Output of a DFT surrogate for real and hypothetical materials:

## (201) Fe2US6 surface in C222
ML-r2SCAN results
ionisation energy: 5.79 eV

## (101) Zn4PS2Br surface in I-42m
ML-r2SCAN results
ionisation energy: 6.07 eV

## (100) Be4VS5 surface in I-42m
ML-r²SCAN+rVV10 results
ionisation energy: 5.03 eV

## tristrontium magnesium disilicate (Sr3MgSi2O8) in C2/c, (310) slab
ML-r2SCAN results
ionisation energy: 5.86 eV

## indium oxide fluoride (InOF) in P4_2/m, (100) slab
ML-r²SCAN+U results
ionisation energy: 7.78 eV

## (01-12) NaIn2PS2 surface in P-3m1
ML-r²SCAN+rVV10 results
ionisation energy: 5.25 eV

## (001) FeAsO3 surface in Pnma
ML-r2SCAN results
ionisation energy: 5.81 eV

## (110) Hg2BiAsSe4 surface in Pbam
ML-r2SCAN results
ionisation energy: 5.35 eV

## GaP in F-43m, (110) surface
ML-r²SCAN+rVV10 results
ionisation energy: 5.55 eV

## LaAlBr6 in P4122, (210) surface
ML-r²SCAN+rVV10 results
ionisation energy: 7.26 eV

## (11-20) Bi4IrO9 surface in R-3c
ML-r2SCAN results
ionisation energy: 4.61 eV

## (10-10) RaSnIr2O6 surface in P6_3/m
ML-r2SCAN results
ionisation energy: 3.81 eV

## (110) Y3Sc2B3O12 surface in Ia-3d
ML-r2SCAN results
ionisation energy: 5.74 eV

## TlO(OH) in P21/c, (100) surface
ML-r2SCAN results
ionisation energy: 6.79 eV

## Ca3MgSnTe5 in R3m, (11-20) surface
ML-r²SCAN+rVV10 results
ionisation energy: 4.50 eV

## (001) ErCaAsO surface in P4/nmm
ML-r²SCAN+rVV10 results
remark: 4f levels left out
ionisation energy: 3.34 eV